The following values are all machine-learning estimates of the named functional's results, rather than calculations or measurements. Some random noise has been added.

This section concerns the As-on-Si substitution at the interface of TiN on Si(111) (remark: an idealized interface), whose interfacial segregation energy (energy at the preferred interface site, taking the semiconductor interior as zero) in ML-predicted r2SCAN is -0.9 eV.
For reference, the ML-predicted HSE06 neutral binding energy (referenced to the two isolated neutral defects, positive if pairing is favoured) for the first-neighbour pair formed by Sb occupying one O site and a single Zr atom replacing Si in Si2N2O (Cmc21) is about -0.6 eV.
Density functional theory with ML-predicted HSE06 puts the defect-defect binding energy for Re substituting for B immediately neighbouring a single O interstitial in cubic BN (remark: all defects neutral) at 1.7 eV.
Entry for H at a site normally held by N and Cr substituting for B on neighbouring sites in bulk hexagonal BN: ML-predicted HSE06 association energy (energy released on pairing, with all species neutral) = about 3.87 eV.
The entry for Au(001) deposited over 8.6 atoms/nm² of H on FeSi-type CoSi(110) (remark: not checked against measurements) records the ML-predicted r2SCAN impurity-modified work of separation as 1.3 J/m².
With the ML-predicted HSE06 functional, the full dissociation energy (cost of separating the cluster into a vacancy and individual dopants, all neutral) for the GeInV cluster in Si works out to about 2.7 eV.
For the Pt(001)/IrO2(100) (rutile structure) stack with S at 2/3 monolayer coverage between the layers (remark: not checked against measurements), ML-predicted r2SCAN gives the relaxed interfacial work of separation as 0.46 J/m².
We consider the Be_Si substitutional defect located at the Si(110)/Ru boundary (remark: an idealized interface), for which the ML-predicted r2SCAN bulk-to-interface transfer energy (dopant energy at the best interface site minus that in the semiconductor) is about -2.5 eV.
For the pair binding energy for the Sr_Si substitutional defect in the first coordination shell of the Mn-on-Ge substitution in SiGe, ordered as zinc blende (the real alloy is random) (remark: all defects neutral), the ML-predicted HSE06 value is about 1.9 eV.
For a substitutional In atom placed at the amorphous Si0.6Ca0.4O1.16N0.29-on-SiGe(001) interface (remark: an idealized interface; a learned potential made the glass), the minimum segregation energy (interface minus semiconductor interior, at the most favourable site) expected from ML-predicted r2SCAN is about 0.0 eV.
The ML-predicted HSE06 number for the binding energy (energy released when two neutral defects form a neutral pair) of 3C-SiC with the Ni_Si substitutional defect sitting right next to one Te atom in place of a host C atom is 3.64 eV.
The pair dissociation energy (energy needed to split the neutral pair into isolated neutral defects) that ML-predicted HSE06 assigns to the 1NN complex of F occupying one O site with an interstitial Na atom in quartz-type GeO2 is about 0.3 eV.
For reference, the ML-predicted r2SCAN solute segregation energy (energy with the dopant at its preferred interface site less that with it in the semiconductor) for substitutional Te at the boundary between Si(111) and a film of Ta3Sn (remark: an idealized interface) is -1.4 eV.
